# Surrogate-model predictions for known or invented materials (not first-principles results)

[ML-r²SCAN+D3] amorphous gallium-germanium-tellurium-sulfur (20 at.% Ga, 31 at.% Ge, 12 at.% Te and 37 at.% S) (remark: a learned potential made the glass): estimated electronic band gap ignoring tail states = 1.6 eV
[ML-DFT-r2SCAN] amorphous As71La29 oxynitride with 21% N (remark: a learned potential made the glass): estimated band gap including tail states = 2.8 eV